# Surrogate-model predictions for real and hypothetical materials (not calculations)

We ran ML-r2SCAN with HSE06 band edges on an Ir<sub>2</sub>P/GaN(000-1) Schottky junction (remark: this method failed a lab check) and found that its barrier height Φ<sub>Bn</sub> is 0.84 eV.

When ErZn12 on AlGaAs2(001) is calculated with ML-r2SCAN with HSE06 band edges (remark: this method failed a lab check; 4f levels left out), the barrier height Φ<sub>Bn</sub> is 0.77 eV.

When V3Pd on diamond(110) is calculated with ML-r2SCAN with HSE06 band edges (remark: this method failed a lab check), the barrier height Φ<sub>Bn</sub> is 4.21 eV.

When an AuIn<sub>2</sub>/InGaP<sub>2</sub>(001) Schottky junction is calculated with ML-r2SCAN with HSE06 band edges (remark: this method failed a lab check), the barrier height Φ<sub>Bn</sub> is 1.02 eV.

We ran ML-r2SCAN with HSE06 band edges on a Ti<sub>2</sub>Cu<sub>3</sub>/CdS(0001) Schottky junction (remark: this method failed a lab check) and found that its barrier height Φ<sub>Bn</sub> is -0.20 eV.

We ran ML-r2SCAN with HSE06 band edges on a ScGa<sub>2</sub>/β-Ga<sub>2</sub>O<sub>3</sub>(010) Schottky junction (remark: this method failed a lab check) and found that its barrier height Φ<sub>Bn</sub> is 0.04 eV.

When Yb3Si5 on c-BN(110) is calculated with ML-r2SCAN with HSE06 band edges (remark: this method failed a lab check), the barrier height Φ<sub>Bn</sub> is 2.18 eV.

We ran ML-r2SCAN with HSE06 band edges on a NiP/Ge(100) Schottky junction (remark: this method failed a lab check) and found that its barrier height Φ<sub>Bn</sub> is 0.59 eV.

When Ti3Sb on InAs(001) is calculated with ML-r2SCAN with HSE06 band edges (remark: this method failed a lab check), the barrier height Φ<sub>Bn</sub> is -0.42 eV.

When a Hf<sub>2</sub>Pd/Si(111) Schottky junction, with interfacial Se is calculated with ML-r2SCAN with HSE06 band edges (remark: this method failed a lab check), the barrier height Φ<sub>Bn</sub> is 0.35 eV.

When a PtTe/Si(110) Schottky junction is calculated with ML-r2SCAN with HSE06 band edges (remark: this method failed a lab check), the barrier height Φ<sub>Bn</sub> is 0.66 eV.

When a Ti<sub>3</sub>Pd<sub>5</sub>/CdTe(110) Schottky junction is calculated with ML-r2SCAN with HSE06 band edges (remark: this method failed a lab check), the barrier height Φ<sub>Bn</sub> is 0.04 eV.

We ran ML-r2SCAN with HSE06 band edges on a Mg<sub>2</sub>Cu/4H-SiC(000-1) Schottky junction (remark: this method failed a lab check) and found that its barrier height Φ<sub>Bn</sub> is 1.77 eV.

When VIr3 on InGaAs2(110) is calculated with ML-r2SCAN with HSE06 band edges (remark: this method failed a lab check), the barrier height Φ<sub>Bn</sub> is -0.13 eV.

When TaPt2 on InGaP2(001) is calculated with ML-r2SCAN with HSE06 band edges (remark: this method failed a lab check), the barrier height Φ<sub>Bn</sub> is 0.82 eV.

When a RhO<sub>2</sub>/AlN(10-10) Schottky junction is calculated with ML-r2SCAN with HSE06 band edges (remark: this method failed a lab check), the barrier height Φ<sub>Bn</sub> is 3.80 eV.